Ga6Se (No. 164), (01-11) surface | ML-r2SCAN | surface energy 0.45 J/m2
crystalline Al3Ta/a-HfO2 interface | ML-r2SCAN (remark: a learned potential made the glass; this method failed a lab check) | effective work function 3.63 eV
Ga5As3Se3 (No. 8) | ML-r2SCAN | formation energy -0.56 eV/atom
amorphous Si64Ca18Y18 oxynitride with 51% N | ML-r2SCAN+rVV10 (remark: a learned potential made the glass) | density 3.36 g/cm³